Estimated by a model fitted to DFT

| Formula | Theory | Remark | Work of separation [J/m²] |
|---|---|---|---|
| Pm-3m VIr3(111) on P-3c1 Mg4Nb2O9(0001) | ML-predicted r²SCAN+rVV10 | this method failed a lab check: work of separation | 0.95 |
| Rh(111) on TiSi2(001) (C54 structure) | ML-predicted r²SCAN+rVV10 | this method has passed no lab check, and failed one on pairs that react | 4.97 |
| Pm-3m YB6(110) on Fd-3m MgRh2O4(100) | ML-predicted r²SCAN+rVV10 | this method failed a lab check: work of separation | 3.97 |
| LiH(100) covered by BaCu2O2(001) | ML-predicted r²SCAN+rVV10 | - | 0.94 |
| cubic ZnS(100) covered by Pd4S(001) | ML-predicted r²SCAN+rVV10 | this method failed a lab check: work of separation | 2.37 |
| Sc3InN(100) covered by Cd(0001) | ML-predicted r²SCAN+rVV10 | - | 1.65 |
| Pm-3m Pd3Sn(100) on I4/mcm Hf2Si(211) | ML-predicted r²SCAN+rVV10 | - | 4.33 |
| PbS(111) covered by CuGaO2(01-12) | ML-predicted r²SCAN+rVV10 | - | 0.4 |
| BaAg5(11-21) covered by monoclinic MoO2(010) | ML-predicted r²SCAN+rVV10 | - | 1.13 |
| K2O(110) covered by CoSi(100) | ML-predicted r²SCAN+rVV10 | this method failed a lab check: work of separation | 1.27 |
| Pnnm PtGe2(010) on Pnma Sn2S3(001) | ML-predicted r²SCAN+rVV10 | this method failed a lab check: work of separation | 0.6 |
| ZrW2(110) covered by Pd3Te2(010) | ML-predicted r²SCAN+rVV10 | - | 3.95 |